ZnWO4 in P3121 by ML-HSE06 => predicted band gap Eg 6.06 eV
Lu5Si3/gallium nitride (0001) interface by ML-r2SCAN with HSE06 band edges (remark: this method failed a lab check) => electron Schottky barrier 0.51 eV
Sr2RhTaS6 in I4/m, Rh on Sr's site by ML-HSE06 (remark: further charges may be stable) => ε(0/1−) − Ev 0.97 eV
K5Na3Mo4O16 in P3_221 by ML-r²SCAN => effective mass of holes 27.4 m0